Estimates, from a fitted model

Columns: ML-estimated enthalpy of formation from the elements [eV/atom]; ML-estimated bulk modulus [GPa]; ML-estimated Debye temperature [K]; ML-estimated room-temperature thermal conductivity [W/(m K)]; ML-estimated Young's modulus [gigapascals]
LiAlTe11Sb6, -0.28 32.6 170 0.65 41.9
MgSb, -0.37 42.1 250 2.90 58
Cs2SBr6, -1.0 13.5 120 0.56 17.8
NiSr(SiO3)2, -2.9 108 550 3.78 153
MnCr2Si3O10, -2.8 149 660 3.94 199
SO, -0.9 9.1 210 4.33 16.5
ZrTiS4, -1.6 41.5 300 4.21 63
PdCl4, -0.41 15.7 170 3.26 20.5